Surrogate-model predictions

## cubic RhSi(100)/tetragonal CdZnTe2(100) [zincblende (110)] stack
ML-predicted r²SCAN+rVV10 results
remark: this method failed a lab check: work of separation
work of separation: 0.89 J/m²

## cubic Pt(100)/cubic K(100) stack
ML-predicted r²SCAN+rVV10 results
work of separation: 1.95 J/m²

## orthorhombic Ni2Si(100)/hexagonal Ti3Al(10-10) stack
ML-predicted r²SCAN+rVV10 results
work of separation: 4.5 J/m²

## P4mm BaTiO3(100) on R-3m CdCN2(01-12)
ML-predicted r²SCAN+rVV10 results
work of separation: 0.67 J/m²